Estimated by a model fitted to DFT

| Crystal | Space group | Case | Functional | Remark | Result |
|---|---|---|---|---|---|
| zinc-blende GaAs | F-43m | F on As's site next to interstitial H | ML-predicted HSE06 | - | pair binding energy (positive means attraction) for Fermi energy at the conduction band edge 1.4 eV |
| diamond cubic Si | Fd3̄m | gallium–titanium defect pair (GaSi–TiSi) | ML-estimated HSE06 | shallow levels aren't counted | (−/0) CTL above the VBM 0.32 eV |
| monoclinic HfO2 | P21/c | K on Hf's site next to a vacancy of Hf | surrogate HSE06 | - | pair binding energy (positive means attraction) for (K_Hf–V_Hf) (q = -5) from K_Hf (q = -3) + V_Hf (q = -2) 0.94 eV |
| zinc-blende InP | F4̄3m | interstitial chromium (Crᵢ) diffusion, charge state +2 | estimated r2SCAN | - | migration barrier 0.98 eV |
| Hf1 O4 Zr1 | Pc | lanthanum–hafnium defect pair (La_Hf–Hfᵢ), an ordered alloy | surrogate HSE06 | shallow levels aren't counted | (4−/3−) CTL above the VBM 5.57 eV |
| α-SnO | P4/nmm | manganese–sulfur defect pair (MnSn–SO) | surrogate HSE06 | shallow levels aren't counted | (−/0) CTL above the VBM 0.56 eV |
| monoclinic ZrO₂ | - | nitrogen–tin defect pair (NO–SnZr) | ML-estimated HSE06 | shallow levels aren't counted | (3+/4+) CTL above the VBM 1.24 eV |
| alpha-quartz GeO₂ | - | calcium–fluorine defect pair (CaGe–FO) | estimated HSE06 | - | pair binding energy (positive means attraction) for neutral pair from neutral constituents 4.89 eV |